# Estimates from a network trained on simulations for materials that may not exist (not calculations)

We ran ML-r2SCAN meta-GGA on a ZnN gate on amorphous HfSiO4 (remark: a learned potential made the glass; this method failed a lab check) and found that its effective work function is 4.22 eV.

We ran ML-r2SCAN meta-GGA on Ba3Ir on amorphous ZrO2 (remark: a learned potential made the glass; this method failed a lab check) and found that its effective work function is 3.53 eV.

We ran ML-r2SCAN meta-GGA on a Sc3Ba gate on amorphous Al2O3 (remark: a learned potential made the glass; this method failed a lab check) and found that its effective work function is 3.22 eV.

When Mo on amorphous ZrO2 is calculated with ML-r2SCAN meta-GGA (remark: a learned potential made the glass; this method failed a lab check), the effective work function is 4.03 eV.

We ran ML-r2SCAN meta-GGA on a Mn3Tl gate on amorphous ZrO2 (remark: a learned potential made the glass; this method failed a lab check) and found that its effective work function is 4.16 eV.

When a crystalline NbIr gate on amorphous ZrO2, with 2 interfacial O atoms per nm² is calculated with ML-r2SCAN meta-GGA (remark: a learned potential made the glass; this method failed a lab check), the effective work function is 4.14 eV.

We ran ML-r2SCAN meta-GGA on a LaTl gate on amorphous Al2O3 (remark: a learned potential made the glass; this method failed a lab check) and found that its effective work function is 3.40 eV.

We ran ML-r2SCAN meta-GGA on a MoAl gate on amorphous HfSiO4 (remark: a learned potential made the glass; this method failed a lab check) and found that its effective work function is 4.02 eV.